Output of a DFT surrogate for real and hypothetical materials

LiGa7BSb8P5 in Pnnn, No. 48
functional: ML-r2SCAN+rVV10
mean linear thermal expansion at 300 K: 7.3 ppm/K

zinc monoantimonide (ZnSb) in P6_3/mmc, No. 194
functional: ML-r2SCAN, quasi-harmonic to first order
mean linear thermal expansion at 300 K by r2SCAN: 17.2 10⁻⁶/K